Neural-network predictions for materials that may not exist

melt-quenched amorphous Sb11Ga10Se79 was studied in ML-r2SCAN+D3 (remark: a learned potential made the glass), where its formation energy per atom equals -0.13 eV/atom.